Output of a DFT surrogate for real and hypothetical materials (not simulated directly).

When IrPt4Zn5 (No. 123) is calculated with ML-DFT-r2SCAN, the reflectivity at 650 nm is 62.1 %.